Formula & Theory & Remark & Formation energy [eV/atom] \\
\hline
amorphous Ta83W17 oxide & ML-r²SCAN+rVV10 & a learned potential made the glass & -2.88 \\
amorphous W61Ti24Al15 & ML-r2SCAN & a learned potential made the glass & 0.19 \\
amorphous Ta9Si91 (density 2.321 g/cm³) & ML-r²SCAN+rVV10 & a learned potential made the glass & 0.24 \\
amorphous Ta75Hf11Zr10Nb4 oxide & ML-r²SCAN+rVV10 & a learned potential made the glass & -3.15 \\
amorphous Fe83Si5B12 & ML-r2SCAN & a learned potential made the glass & 0.03 \\
amorphous (Bi2O3)0.64(In2O3)0.22(Ta2O5)0.14 & ML-r²SCAN+rVV10 & a learned potential made the glass & -1.76 \\
amorphous Al0.89B0.11O0.333N0.778 & ML-r²SCAN+rVV10 & a learned potential made the glass & -1.83 \\
amorphous (ZrO2)0.611(La2O3)0.194(Ta2O5)0.194 & ML-r²SCAN+rVV10 & a learned potential made the glass & -3.55 \\